README: all listed values are machine-learned estimates of what the stated method would give and should not be cited as calculations or measurements. Some random noise has been added.

As for a single Hf interstitial added to a vacancy decorated with one Zn on adjacent substitutional sites in diamond-cubic Ge, the attachment energy (one extra neutral interstitial joining a neutral cluster, positive if bound) with ML-HSE06 comes out at 3.0 eV.
Based on ML-HSE06, the binding energy Eb (positive if bound) for neutral pair from neutral constituents for oxygen substituting for germanium adjacent to vanadium substituting for silicon in zinc-blende SiGe (alloy in an ordered configuration) is estimated at about 2.41 eV.
When the Au(111)-on-PdCoO2(01-12) interface carrying a sheet density of 1.2e15 F atoms per cm² (remark: not checked against measurements) is treated with ML-r2SCAN, the relaxed work of adhesion is 1.5 J m-2.
In this work, the pair binding energy (neutral pair from neutral constituents, isolated defects minus complex) for the Zn$_\text{i}$–V$_\text{B}$ center in hexagonal boron nitride at the ML-HSE06 level is 9.51 eV.
Q: What is the ML-r2SCAN segregation energy (best interface site versus semiconductor bulk, negative values favour pile-up) for the W interstitial at the junction of TaRh3 and Si(110) (remark: an idealized interface)? A: about -2.3 eV.
Note that the ML-r2SCAN best-site segregation energy (interface minus semiconductor interior) for one Cr atom in an interstitial position at an interface site in the Pb/SiGe(001) stack (remark: an idealized interface) is -0.9 eV.
